Machine-learning estimates for materials that may not exist (not calculations).

When lithium gallium oxide (LiGaO2) (R-3m) is calculated with ML-r²SCAN+U (remark: without LO-TO splitting), the highest optical phonon frequency at Γ is 611 cm^-1.

When Th2Te4IrPdRh (P2/m) is calculated with ML-r²SCAN, the bulk resistivity at room temperature is 90 uOhm cm.

When the Mo(110)/C54-structured TiSi2(010) interface is calculated with ML-r²SCAN+rVV10 (remark: this method failed a lab check), the work of interfacial separation per unit area is 4.31 J m-2.

We ran ML-r²SCAN+rVV10 on the V3Sb(111) surface (P42/n) and found that its vacuum work function is 4.10 eV.